Estimated by a model fitted to DFT

rhombohedral RbDyO2(10-11) on top of orthorhombic Sr2Sn(001) / ML-predicted r2SCAN+rVV10 / work of separation 0.91 J/m²
P-3m1 Zr5Te6(10-10) on P-3m1 PdTe2(0001) / ML-predicted r2SCAN+rVV10 / work of separation 0.8 J/m²
cubic Ni3Ge(111) on top of rhombohedral lithium cobalt oxide (0001) / ML-predicted r2SCAN+rVV10 (remark: this method failed a lab check: work of separation) / work of separation 0.96 J/m²
tetragonal MnGa(001) on top of cubic platinum(110) / ML-predicted r2SCAN+rVV10 / work of separation 5.17 J/m²